A fitted model's guesses for possibly hypothetical materials

Compound & Space group & Functional & Conduction spin splitting [meV] \\
\hline
F11NaZnZr2 & C2/m, monoclinic & ML-r²SCAN + SOC & 0.0 \\
CsF2O5TaW & Cm, monoclinic & ML-r²SCAN + SOC & 36.9 \\
Rb2ZnBr3F & Immm & ML-r²SCAN + SOC & 0.0 \\
C4H12N2S2Zn & C2/c, monoclinic & ML-r²SCAN + SOC & 0.0 \\
AlLiO12Sb4 & Pbcn, orthorhombic & ML-r²SCAN + SOC & 0.0 \\
C12H5As5O2S6 & P-1, triclinic & ML-r²SCAN + SOC & 0.0 \\
ZnN2Se2 & C2/m & ML-r²SCAN + SOC & 0.0 \\
CaO4PRb & Pna21, orthorhombic & ML-r²SCAN + SOC & 0.0 \\
AlF6LiRb2 & P-1, triclinic & ML-r²SCAN + SOC & 0.0 \\
Ag6Br5Cl & C2/m, monoclinic & ML-r²SCAN + SOC & 0.0 \\
BTe & R-3m, rhombohedral & ML-r²SCAN + SOC & 0.0 \\
AgTlGeS4 & P1 & ML-r²SCAN + SOC & 0.2 \\